Estimates, from a fitted model

# ML-estimated band gap [eV]; ML-estimated Debye θ [kelvin]; ML-estimated highest phonon frequency [meV]; ML-estimated elastic modulus [gigapascals]
LaMg1.8Zn0.2VN4 2.30 494 104 160
Co0.95Cd0.05I2 3.44 126 27.3 22.4
Ca3Hg2(ClO2)2 3.19 243 73.8 63
LaGaTeS6 2.32 241 51.2 47.3
rhombohedral CsSmTe2 (R-3m, No. 166) 2.23 161 17.3 40.6
YbH2FO2 4.65 411 267 116
Mg3FeCd3Ge6As13 1.02 260 39.2 70
In0.53Ga0.148B0.222Al0.1As 0.91 293 75.8 93